Estimates for ideal, clean interfaces

formula & method & remark & result \\
\hline
cubic NbC(100) on cubic BN(100) & ML-estimated r2SCAN+rVV10 & this method failed a lab check: work of separation & ideal work of separation (W_sep) 1.93 J m⁻² \\
hexagonal Tc(0001) on orthorhombic W2C(101) & ML-estimated r2SCAN+rVV10 & - & ideal work of separation (W_sep) 5.03 J m⁻² \\
cubic CsPbCl3(110) on orthorhombic MgGeN2(010) & ML-estimated r2SCAN+rVV10 & - & ideal work of separation (W_sep) 0.59 J m⁻² \\
hexagonal WN(10-12) on cubic Ir(110) & ML-estimated r2SCAN+rVV10 & - & ideal work of separation (W_sep) 5.67 J m⁻² \\
rhombohedral Bi(01-12) on trigonal HfTe2(0001) & ML-estimated r2SCAN+rVV10 & - & ideal work of separation (W_sep) 0.29 J m⁻² \\
P63/mmc C(0001) on P-3m1 Ta2C(10-10) & ML-estimated r2SCAN+rVV10 & - & ideal work of separation (W_sep) 1.77 J m⁻² \\
orthorhombic CuTe(001) on rhombohedral Bi2Te3(0001) & ML-estimated r2SCAN+rVV10 & this method failed a lab check: work of separation & ideal work of separation (W_sep) 0.28 J m⁻² \\
Au(001) bonded to matlockite-type BiOCl(001) & ML-estimated r2SCAN+rVV10 & this method failed a lab check: a work of adhesion's change between two substrates & separation work 0.42 J m⁻² \\
cubic TmAu(110) on cubic Li3Sb(100) & ML-estimated r2SCAN+rVV10 & this method failed a lab check: work of separation & ideal work of separation (W_sep) 1.28 J m⁻² \\
cubic YSb(100) on cubic TaC(100) & ML-estimated r2SCAN+rVV10 & - & ideal work of separation (W_sep) 1.07 J m⁻² \\
cubic PdGa(100) on tetragonal TaO2(100) & ML-estimated r2SCAN+rVV10 & - & ideal work of separation (W_sep) 1.1 J m⁻² \\
Pm-3m AuZn(100) on Pm-3m BaMoO3(100) & ML-estimated r2SCAN+rVV10 & - & ideal work of separation (W_sep) 1.57 J m⁻² \\